| Compound | Symmetry | Case | Method | Remark | Result |
|---|---|---|---|---|---|
| trigonal NiCo2Y8Te5 | P-3m1 | - | ML-r²SCAN | - | zero-point energy (ZPE) 22.9 meV/atom |
| LiYTe2 | P2/m | - | ML-r²SCAN | - | cell volume per atom 30.2 Å^3/atom |
| tetragonal VLaO4 | I4_1/a | - | ML-r²SCAN | - | effective longitudinal optical phonon frequency 57.4 meV |
| SbN2F5 | Immm | F vacancy, in the growth that favours it most | ML-r²SCAN+rVV10 with HSE06 band edges | further charges may be stable | energy of formation for net charge 0 with the electron chemical potential at the VBM 1.66 eV |